These calculated values have been blurred a little, so none is exact

Task: estimate the approximate HSE06 result for a missing Hf atom next to Sn substituting for Hf in monoclinic HfO2 (remark: the host may rearrange around Sn_Hf–v_Hf(0); the host may rearrange around Sn_Hf–v_Hf(-1); Sn_Hf–v_Hf can rearrange into a lower defect).
Answer: (0/1-) thermodynamic transition level above the valence band edge 1.18 eV